Formula, Space group, Functional, Maximum sphere-projected spin moment [μB]
W₂CrGa, No. 71, ML-r2SCAN, 1.98
La₅Co₂Ag, No. 140, ML-r2SCAN, 1.03
Ti2CrPt6Se12, C2/m, ML-r2SCAN, 2.99
Ga₄Co₂Ir₃, No. 156, ML-r2SCAN, 1.73
RbCrSnSe4, Pm, ML-r2SCAN+rVV10, 2.96
HfCoPdZn, No. 216, ML-r2SCAN, 1.53
V₄Co₂Zr₃, No. 12, ML-r2SCAN, 1.18
ordered Ba₀.₅Ca₀.₅RuO₄, No. 164, ML-r2SCAN, 0.79
C4H2Br2NiO5S, P21, ML-r2SCAN+rVV10, 1.58
Na2MgMn2O6, Cmce, ML-r2SCAN+U, 2.55
AlFeTePd₅Rh, No. 6, ML-r2SCAN, 3.40
Ti2MnNiC, P4/mmm, ML-r2SCAN, 2.41
Ca₄Ti₃IrO₁₂, No. 83, ML-r2SCAN, 0.43
Y2CrTaSi2, P3m1, ML-r2SCAN, 2.61
VAl₂Au₈, No. 12, ML-r2SCAN, 2.33
Mn₃In₃HfSbO₁₂, No. 146, ML-r2SCAN+U+rVV10, 4.20